## CaP2 [Pbam, orthorhombic], C substitutional on P, at the defect's most favorable μ limit
ML-r2SCAN+rVV10 with HSE06 band edges results
remark: further charges may be stable
formation energy with the Fermi level at midgap: 2.3 eV